Rough figures, taken from calculations and perturbed at random.

The approximate r2SCAN (VASP, on a learned potential's structure, coarse mesh) prediction for the segregation energy normalised per defect of the S-doped Mo Σ27(552) grain boundary (compact substitutional site) is -2.5 eV.
The approximate r2SCAN functional places the segregation energy normalised per defect for a Σ13(134) copper grain boundary containing a monovacancy at the small-volume site at -1.31 eV.
For a Σ9(114) grain boundary in Cu with C at interstitial site 1, the approximate LDA (VASP, on a learned potential's structure) segregation energy normalised per defect is -0.6 eV.
The approximate r2SCAN (Ansatz, on a learned potential's structure, mesh ang: 32) prediction for the segregation energy normalised per defect of a (10-15) grain boundary in ruthenium where C occupies void 3 and O replaces the host atom at the compressed site is about -1.68 eV.
Based on approximate r2SCAN (VASP, on a learned potential's structure, mesh ang: 32), the segregation energy normalised per defect for a Σ17(223) grain boundary in Ir with C in hole 3 and N for its roomy atom and P for its tight atom is estimated at about -0.3 eV.
If approximate r2SCAN is used for the Ir Σ5(210) STGB with S_Ir at the loose site, the resulting segregation energy normalised per defect is -2.40 eV.
For a Σ3(112) grain boundary in W with P in hole 1, we find the approximate r2SCAN (Ansatz, on a learned potential's structure, coarse mesh) segregation energy normalised per defect to be -1.0 eV.
The approximate r2SCAN number for the segregation energy normalised per defect of a Σ3(112) grain boundary in Mo with C in hole 2 and its tight atom taken out, in a 2-fold cell is about -1.51 eV.
With the approximate r2SCAN functional, the segregation energy normalised per defect for the Cu Σ9(221) GB doped interstitially with C at site 3 (cell enlarged by a factor of 2) works out to -0.7 eV.
[approximate r2SCAN] The segregation energy normalised per defect for a Σ5 twist (100) grain boundary in Cu with its roomy atom taken out and its tight atom taken out is about -0.6 eV.
For a (11-22) grain boundary in Ru with C in hole 2 and C in hole 3, the approximate r2SCAN (VASP, on a learned potential's structure, grain ang: 14, mesh ang: 32, relaxed ang: 10) segregation energy normalised per defect is -1.2 eV.
Applied to a Σ27(552) grain boundary in Mo with S for its tight atom, approximate r2SCAN (VASP, on a learned potential's structure, cutoff ev: 450, mesh ang: 32, semicore: True) gives the segregation energy normalised per defect as about -2.79 eV.
Approximate r2SCAN (Ansatz, mesh ang: 32) puts the segregation energy normalised per defect for a Σ19(331) grain boundary in Co with N in hole 1, in a 2-fold cell at -0.90 eV.
For a vacancy-containing Ru (10-11) grain boundary (large-volume Ru site vacant), the segregation energy normalised per defect expected from approximate r2SCAN (Ansatz, on a learned potential's structure, mesh ang: 32) is about -0.3 eV.
